Surrogate-model predictions

[surrogate HSE] 3C-SiC in F4̄3m, Cu_{Si}–O_{C} complex: association energy (Fermi level at the conduction band minimum, > 0 is attractive) = 3.9 eV
[ML-HSE] bixbyite In₂O₃ in Ia3̄, Ga_{In}–Sb_{In} complex: association energy (Ga_{In}⁰ + Sb_{In}²⁺ → (Ga_{In}-Sb_{In})²⁺, > 0 is attractive) = 0.07 eV
[surrogate HSE] monoclinic HfO2 in P21/c, C on O's site next to Cu on Hf's site: association energy (neutral pair from neutral constituents, > 0 is attractive) = 7.08 eV
[estimated HSE] hexagonal BN, Nb_{B}–Liᵢ complex: association energy (Nb_{B}⁰ + Liᵢ¹⁻ → (Nb_{B}-Liᵢ)¹⁻, > 0 is attractive) = 3.49 eV
[ML-predicted HSE] A-La₂O₃, As_{La}–Si_{La} complex: association energy (As_{La}⁴⁻ + Si_{La}¹⁻ → (As_{La}-Si_{La})⁵⁻, > 0 is attractive) = 0.68 eV
[estimated HSE] monoclinic InGaZnO₄ in P2/m, Na_{Zn}–Fᵢ complex, ordered alloy: association energy (Na_{Zn}⁰ + Fᵢ¹⁺ → (Na_{Zn}-Fᵢ)¹⁺, > 0 is attractive) = 1.1 eV
[ML-estimated HSE] GaP, Al_{Ga}–O_{P} complex: association energy (Al_{Ga}⁰ + O_{P}¹⁺ → (Al_{Ga}-O_{P})¹⁺, > 0 is attractive) = 0.41 eV
[ML-estimated HSE] corundum (Al₂O₃), Li_{Al}–S_{O} complex: association energy (Li_{Al}¹⁺ + S_{O}⁴⁺ → (Li_{Al}-S_{O})⁵⁺, > 0 is attractive) = 5.04 eV
[surrogate HSE] monoclinic HfZrO₄ in Pc, V_{Hf}–Feᵢ complex, ordered alloy: association energy (V_{Hf}⁴⁻ + Feᵢ¹⁺ → (V_{Hf}-Feᵢ)³⁻, > 0 is attractive) = 2.5 eV
[surrogate HSE] Si, defect pair of a Sn substitutional and a vanadium interstitial: association energy (Fermi level at the valence band maximum, > 0 is attractive) = 0.13 eV
[ML-HSE] ZnSe, Li_{Zn}–Feᵢ complex: association energy (neutral pair from neutral constituents, > 0 is attractive) = 2.28 eV
[surrogate HSE] monoclinic ZrO₂, In_{Zr}–N_{O} complex: association energy (In_{Zr}¹⁻ + N_{O}⁴⁺ → (In_{Zr}-N_{O})³⁺, > 0 is attractive) = 1.44 eV